- Nb₂AgSe₄ in Pmc2₁: ML-r2SCAN+rVV10 density 6.8 g/cm3
- CoSi4 in Imma: ML-r2SCAN density 4.1 g/cm3
- Sr₅LuI₄ in I4/m: ML-r2SCAN density 4.5 g/cm3
- Bi₇AgSb₂₄Te₄₈ in P2/m: ML-r2SCAN+rVV10 density 6.5 g/cm3
- sodium lanthanum tungstate in C2/c: ML-r2SCAN+U density 6.8 g/cm3
- NbAc₆O₁₂ in R3̄: ML-r2SCAN density 8.2 g/cm3
- Ca3In3SbCS8 in P21/c: ML-r2SCAN+rVV10 density 3.9 g/cm3
- Cd₆Ir₅ in I4/mmm: ML-r2SCAN density 14 g/cm3
- Ga₃Zn₂Ba₄ in C2/m: ML-r2SCAN density 5.3 g/cm3
- LaGaSb2 in Pnma: ML-r2SCAN density 6.6 g/cm3
- CoGa₅Ho in P4/mmm: ML-r2SCAN density 8.2 g/cm3
- Nb₂BiO₅N in P2₁/c: ML-HSE06 density 6.8 g/cm3
- CoUSb₂ in P4/nmm: ML-r2SCAN density 10 g/cm3
- Al₃La₂YO₉ in P3̄m1: ML-r2SCAN density 6.1 g/cm3
- IrNi₃Sr₂ in R3̄m: ML-r2SCAN density 8.6 g/cm3
- LaMnSe3 in Pnma: ML-r2SCAN density 6.1 g/cm3
- OsZrCa₂O₆ in C2/m: ML-r2SCAN density 6.1 g/cm3
- V2ZnCu3GeO11 in P1: ML-r2SCAN density 4.6 g/cm3
- orthorhombic perovskite yttrium cobaltite: ML-r2SCAN+U density 6.3 g/cm3
- RuAg₃Cl₈ in C222: ML-r2SCAN+rVV10 density 4.1 g/cm3
- Cu₃PtLa₂ in Imm2: ML-r2SCAN density 8.6 g/cm3
- Pt₂Cu₃Al₉Ti₄ in P2/m: ML-r2SCAN density 6.3 g/cm3
- ordered BaSe₀.₂₅S₀.₇₅ in Pmm2: ML-r2SCAN+rVV10 density 4.5 g/cm3
- Mo₂Rh₃P₂ in R3̄m: ML-r2SCAN+rVV10 density 10 g/cm3
- MnW5 in Pm: ML-r2SCAN density 18 g/cm3
- AuPt₉PdZn₆ in P4mm: ML-PBEsol density 17 g/cm3
- Pt₂AgCrZn₆Ta₁₂ in C2/m: ML-r2SCAN density 14 g/cm3
- AgTl₅I₄ in I4/mmm: ML-r2SCAN density 7.2 g/cm3
- Sc₂CaSi₂ in P2/c: ML-r2SCAN density 2.8 g/cm3
- Ag3Po in Pmmn: ML-r2SCAN density 10 g/cm3
- RhLaSi in P2₁3: ML-r2SCAN density 6.8 g/cm3
- HfZn8Ge3Si4P16 in I-4: ML-r2SCANh density 4.1 g/cm3